Machine-learning estimates for known or invented materials (not first-principles results):

| Crystal | Space group | Functional | Resistivity at 300 K [μΩ cm] |
|---|---|---|---|
| triclinic LaAl2CoAg3 intermetallic | No. 2 | ML-PBEsol + SOC | 58 |
| tetragonal ScSiBi6Sb3Te4 | No. 139 | ML-r²SCAN | 50 |
| triclinic Er4Ir3Pt9 intermetallic | No. 1 | ML-r²SCAN | 64 |
| orthorhombic Mn2Nb2Si4MoW2 | No. 71 | ML-PBEsol | 81 |
| monoclinic scandium iridium germanide (Sc2IrGe3) | No. 8 | ML-r²SCAN | 65 |
| orthorhombic Sc3Ag3Ge2Ir2Pt10 | No. 38 | ML-PBEsol + SOC | 30.8 |
| Pt6In2B | Fm-3m | ML-PBEsol + SOC | 48 |
| monoclinic ZrPd2Zn2 intermetallic | No. 12 | ML-r²SCAN | 21.2 |
| tetragonal Ni4PdPt intermetallic | No. 123 | ML-r²SCAN | 3.98 |
| Mn2FeB6 | P63/mmc | ML-r²SCAN | 20.9 |
| triclinic MoGa2 intermetallic | No. 2 | ML-r²SCAN | 46.0 |
| triclinic CeTh7Zn3Ga14Pt14 | No. 2 | ML-PBEsol + SOC | 72 |
| hexagonal Ti4Ga3HgMoIr3 | No. 194 | ML-r²SCAN | 70 |
| tetragonal Ni4Pd5 intermetallic | No. 139 | ML-PBEsol | 3.65 |
| rhombohedral copper palladium oxide (CuPdO2) | No. 166 | ML-r²SCAN | 13.8 |
| monoclinic Au4GaBi5 intermetallic | No. 12 | ML-PBEsol | 39.8 |
| orthorhombic Sr2CuGeSi2 | No. 69 | ML-PBEsol | 53 |
| orthorhombic barium cobalt germanide (BaCoGe2) | No. 63 | ML-r²SCAN | 63 |
| Nb3Fe2Sb3Au2 | Amm2 | ML-PBEsol | 128 |
| monoclinic Y18Al3WAu8 intermetallic | No. 13 | ML-PBEsol + SOC | 237 |
| hexagonal dysprosium rhodium boride (DyRh3B2) | No. 191 | ML-r²SCAN | 32.8 |
| Pr5Si3 | I4/mcm | ML-r²SCAN | 177 |
| tetragonal manganese silicide (Mn3Si5) | No. 118 | ML-PBEsol | 148 |
| trigonal Mn3Al5In3Ge5Pt | No. 164 | ML-r²SCAN | 52 |
| Mg2TaSiAu8 | P-1 | ML-r²SCAN | 28.2 |
| hexagonal Co3Te12Pd2W | No. 194 | ML-r²SCAN | 108 |
| monoclinic ordered Ga0.25Al0.75 | No. 13 | ML-r²SCAN | 4.7 |
| tetragonal MgMnNi2 intermetallic | No. 123 | ML-r²SCAN | 5.9 |
| Tl4PbIn3 | P3m1 | ML-r²SCAN | 56 |
| trigonal Th7Ru3 intermetallic | No. 152 | ML-r²SCAN | 235 |
| Ti4N3 | R-3m | ML-PBEsol | 35.6 |